AmTaO₄ in P2₁/c by ML-r2SCAN meta-GGA => hole effective mass 13.9 m_0
Sr4BiNTe in I4mm by ML-r2SCAN+rVV10 => hole effective mass 0.50 m_0
K₃LuSi₂O₇ in P6₃/mcm by ML-r2SCAN meta-GGA => hole effective mass 2.25 m_0
KMn₃Nb₂Bi₂O₁₂ in C2 by ML-r2SCAN meta-GGA => hole effective mass 4.7 m_0
RbNb(BO3)2 in C2/c by ML-r2SCAN meta-GGA => hole effective mass 3.7 m_0
CeP₂ in Cc by ML-r2SCAN meta-GGA => hole effective mass 4.4 m_0
Cs3BeH5 in I4/mcm by ML-r2SCAN meta-GGA => hole effective mass 0.87 m_0
Sr₂La₈TiSi₅O₂₆ in P1 by ML-r2SCAN meta-GGA => hole effective mass 8.0 m_0
Al₂Se₂S in Imm2 by ML-r2SCAN+rVV10 => hole effective mass 1.14 m_0
LiMnCl₄ in P1̄ by ML-r2SCAN+U+rVV10 => hole effective mass 4.3 m_0
CrSeF in Fm-3c by ML-r2SCAN+rVV10 => hole effective mass 1.13 m_0
C₂₂H₂₈N₂O₄ in Pbca by ML-r2SCAN meta-GGA => hole effective mass 10.0 m_0
C5Li4CdS10 in P-1 by ML-r2SCAN+rVV10 => hole effective mass 2.41 m_0
Li₉La₂ScBi₆Te₁₈ in C2/m by ML-r2SCAN meta-GGA => hole effective mass 0.56 m_0
NaYSe2 in R-3m by ML-r2SCAN+rVV10 => hole effective mass 0.81 m_0
Tl₂Ce₂NpS₆ in C2/m by ML-r2SCAN+rVV10 => hole effective mass 17.3 m_0
Zn3(AsO4)2·8H2O in C2/m by ML-r2SCAN+rVV10 => hole effective mass 7.6 m_0
TlCdCl2F in P21/m by ML-r2SCAN+rVV10 => hole effective mass 1.93 m_0
Rb₂GeSbS₄I in P2₁ by ML-r2SCAN+rVV10 => hole effective mass 2.26 m_0
Rb₂PbCdF₆ in Fm3̄m by ML-r2SCAN meta-GGA => hole effective mass 0.94 m_0
BaAl₄O₇ in Pmn2₁ by ML-r2SCAN meta-GGA => hole effective mass 7.4 m_0
Nd₃Fe₅O₁₂ in Ia3̄d by ML-r2SCAN+U => hole effective mass 2.23 m_0
KBiCuCl₆ in C2 by ML-r2SCAN+rVV10 => hole effective mass 11.5 m_0
Zn₃Ni₅PdRh₂O₁₃ in R3̄m by ML-r2SCAN+U => hole effective mass 3.15 m_0
K(BF₄)Xe₂ in I4̄ by ML-r2SCAN+rVV10 => hole effective mass 5.5 m_0
monoclinic double perovskite La₂MgHfO₆ by ML-r2SCAN meta-GGA => hole effective mass 2.96 m_0
Cs₂LiWBr₆ in Fm3̄m by ML-r2SCAN+U+rVV10 => hole effective mass 2.10 m_0
Bi₂PdZrO₆ in C2 by ML-r2SCAN meta-GGA => hole effective mass 2.01 m_0
Pb₂MnHfO₆ in P2₁/c by ML-r2SCAN+U => hole effective mass 1.35 m_0
Tl₈Tc₇TeH₈I₆Br₄₂ in P1̄ by ML-r2SCAN+rVV10 => hole effective mass 5.1 m_0
TlSnGaS₄ in P2₁/m by ML-r2SCAN meta-GGA => hole effective mass 1.02 m_0
CsTlZnBr4 in P21/m by ML-r2SCAN+rVV10 => hole effective mass 1.48 m_0